Surrogate-model predictions for known or invented materials (not simulated directly).

With ML-r²SCAN+rVV10, we obtain for Pb6BiSe2I3 (space group C2/m) a resistivity–mean free path product along the best axis of 320 ×10⁻¹⁶ Ω m². With ML-r²SCAN+U, we obtain for BiGa2WO8 (space group Cmmm) a resistivity–mean free path product along the best axis of 19.2 ×10⁻¹⁶ Ω m². With ML-r2SCAN, we obtain for Y2PdSi (space group Amm2) a resistivity–mean free path product along the best axis of 15.8 ×10⁻¹⁶ Ω m². With ML-r2SCAN, we obtain for BaBe2Ru2O7 (space group I4/mmm) a resistivity–mean free path product along the best axis of 20.6 ×10⁻¹⁶ Ω m². Calculations on ZrIn7CoCuAu9 (space group Pmm2) with ML-r2SCAN yield a resistivity–mean free path product along the best axis of 15.1 ×10⁻¹⁶ Ω m². Calculations on Sr2OsRhSi2 (space group P-4m2) with ML-r2SCAN yield a resistivity–mean free path product along the best axis of 22.2 ×10⁻¹⁶ Ω m². Calculations on Ni8Si2As (space group C2/m) with ML-r2SCAN yield a resistivity–mean free path product along the best axis of 9.3 ×10⁻¹⁶ Ω m². With ML-r2SCAN, we obtain for InTi2Pt2CuZn2 (space group P-4m2) a resistivity–mean free path product along the best axis of 31.5 ×10⁻¹⁶ Ω m². With ML-r2SCAN, we obtain for Hf4ScTaC6 (space group R-3m) a resistivity–mean free path product along the best axis of 27.5 ×10⁻¹⁶ Ω m². Calculations on Ho2Bi (space group I4/mmm) with ML-r²SCAN+rVV10 yield a resistivity–mean free path product along the best axis of 16.0 ×10⁻¹⁶ Ω m². With ML-r2SCAN, we obtain for NiRh2 (space group Pnma) a resistivity–mean free path product along the best axis of 7.0 ×10⁻¹⁶ Ω m². With ML-r2SCAN, we obtain for Yb2InGa3Ru4 (space group P321) a resistivity–mean free path product along the best axis of 18.3 ×10⁻¹⁶ Ω m². With ML-r2SCAN, we obtain for YGa2Al (space group C2/m) a resistivity–mean free path product along the best axis of 27.8 ×10⁻¹⁶ Ω m². With ML-r²SCAN+rVV10, we obtain for La4RhAsTe2 (space group P2/m) a resistivity–mean free path product along the best axis of 23.5 ×10⁻¹⁶ Ω m². Calculations on TiCo4Ag4 (space group Cm) with ML-r2SCAN yield a resistivity–mean free path product along the best axis of 12.5 ×10⁻¹⁶ Ω m². Calculations on YSc3Se4 (space group P4/mmm) with ML-r2SCAN yield a resistivity–mean free path product along the best axis of 10.3 ×10⁻¹⁶ Ω m².